# Predictions of a model fitted to DFT for known or invented materials (not calculations)

[ML-r2SCAN meta-GGA] orthorhombic GeN₄SnZn₂ (space group Pmn2₁, orthorhombic): bulk modulus B = 168 GPa
[ML-r2SCAN+U] Ca8HoCr7F40 (space group P-1) (remark: 4f levels left out): estimated bandgap = 3.51 eV
[ML-DFT-LDA] monoclinic Au₂CeLa₂Sn₄ (space group C2/m, monoclinic), neutral Ce vacancy, cerium-rich environment: defect formation enthalpy ΔHf = 3.28 eV
[ML-r2SCAN+rVV10] glassy 35Ta₂O₅–57.1HfO₂–7.9Al₂O₃ (mol%) (remark: a learned potential made the glass): Young modulus = 115 GPa
[ML-r2SCAN meta-GGA] TbMgNi (space group Cmcm), (001) surface: WF = 3.39 eV
[ML-r2SCAN with HSE06 band edges] film of TiSi on AlN(000-1) (remark: this method failed a lab check): n-type Schottky barrier height = 2.15 eV
[ML-HSE06 hybrid DFT] monoclinic Na₅O₅Ta (space group C2/m, monoclinic), O vacancy (remark: further charges may be stable): acceptor ionization energy (0/-) = 4.52 eV
[ML-r2SCAN meta-GGA] glassy 61HfO₂–16.9La₂O₃–13Nb₂O₅–9.1TiO₂ (mol%) (remark: a learned potential made the glass): low-frequency dielectric constant = 21.7
[ML-r2SCAN+rVV10] triclinic Co₄H₄N₂O₂ (space group P-1, triclinic), N_O + O_N antisite pair, charge: 0: energy cost of swapping two nearby atoms = 1.22 eV
[ML-GGA-PBEsol] rhombohedral Cu₃Ga₂Mn₃(11-20) (space group R3m, rhombohedral): WF = 4.75 eV
[ML-r2SCAN+rVV10] amorphous In6S47Nb47 (remark: a learned potential made the glass): material density = 5.84 g/cm3
[ML-r2SCAN with HSE06's shift] amorphous Hf82Al12Sr6 oxide (remark: a learned potential made the glass; this method failed a lab check): estimated Tauc gap = 5.55 eV